Output of a DFT surrogate for materials that may not exist (not first-principles results).

ML-HSE06 run on Y7Ge6 in Pnma finished: estimated E_g = 0.00 eV
ML-HSE06 run on Zn₂MgTe₂Se in P3m1 finished: estimated E_g = 2.25 eV
ML-HSE06 run on Mg2PdF8 in C2/m finished: estimated E_g = 4.13 eV
ML-HSE06 run on Ni₈Ca₁₆Sb₇AsN₈ in P4/mmm finished: estimated E_g = 0.00 eV
ML-HSE06 run on K12Lu12NpPa3S32 in P212121 finished: estimated E_g = 1.84 eV
ML-GW (G0W0@r2SCAN) run on UCuBa₂O₆ in P1 finished: estimated E_g = 2.54 eV
ML-HSE06 run on Sm₂GeO₅ in Pnma (remark: 4f levels left out) finished: estimated E_g = 5.25 eV
ML-HSE06 run on AlPO₂S₂ in P4₂/m finished: estimated E_g = 4.48 eV
ML-DD-RSH-CAM with spin-orbit coupling run on Ba₆SiTe₂C₉ in P2₁3 finished: estimated E_g = 2.53 eV
ML-HSE06 run on Ta₂N₃Cl in C2/m finished: estimated E_g = 2.48 eV
ML-HSE06 run on AlTi4Ge2AsO16 in Pmma finished: estimated E_g = 2.87 eV
ML-HSE06 run on Zn₄NiRhLi₂K₄ in I222 finished: estimated E_g = 0.00 eV
an ML model of an optimally tuned hybrid with spin-orbit coupling run on Ga₂PoS₄ in I4/m finished: estimated E_g = 2.71 eV
ML-HSE06 run on RbIrSe₂O₈ in R-3 finished: estimated E_g = 3.23 eV
ML-HSE06 run on Zr6MnIn3Se4S8 in P21/m finished: estimated E_g = 0.00 eV
ML-HSE06 run on Sr₄Al₆TeWO₁₉ in C2/m finished: estimated E_g = 4.77 eV
ML-HSE06 run on UBaLiTe₃ in Cmcm finished: estimated E_g = 0.83 eV
ML-HSEsol run on Ru₂IrNb₂TaO₁₂ in Cmcm finished: estimated E_g = 1.04 eV
ML-GW (G0W0@r2SCAN) run on Sr3Sc2N4 in C2/c finished: estimated E_g = 2.93 eV
ML-HSE06 run on Fe₅MnO₁₀B₂ in Pmc2₁ finished: estimated E_g = 1.34 eV
ML-HSE06 run on Ir₂La₂Si in C2/c finished: estimated E_g = 0.00 eV
ML-HSE06 run on Ga₃In₂₈ScO₄₈ in P-1 finished: estimated E_g = 2.80 eV
ML-HSE06 run on RhLiK₃S₄ in C2/c finished: estimated E_g = 1.28 eV
ML-HSE06 run on Bi₂ZnCs₄ in C222₁ finished: estimated E_g = 1.04 eV
ML-HSE06 run on BaGeS₃ in P2₁2₁2₁ finished: estimated E_g = 3.37 eV
ML-HSE06 run on zircon VDyO₄ (remark: 4f levels left out) finished: estimated E_g = 4.55 eV
ML-HSE06 run on K₂Fr₃Se₅O₅F₂₅ in P1 finished: estimated E_g = 5.71 eV
ML-HSE06 run on NpS₂I₂ in C2/m finished: estimated E_g = 1.86 eV
ML-HSE06 run on InPtTeO₆ in P4₂nm finished: estimated E_g = 0.00 eV
ML-GW (G0W0@r2SCAN) run on CaAuSe₂ in P1 finished: estimated E_g = 1.04 eV
ML-HSE06 run on SiNb2Mo2S8 in Cmme finished: estimated E_g = 1.08 eV
ML-HSE06 run on Bi₅Ba₈Br in I-4 finished: estimated E_g = 1.08 eV